According to ML-r2SCAN+rVV10 with HSE06 band edges, Al(111) on Bi2O3(−101) (bismite structure) has an n-type barrier height of 1.08 eV.